# Properties predicted by machine learning for real and hypothetical materials

Formula, Space group, Method, Result
tetragonal Al8Mg4Zr, I4/mmm, ML-r²SCAN, ħω_p 4.7 eV
Zn7Si3O12Te, P-43n, ML-r²SCAN, G 40 GPa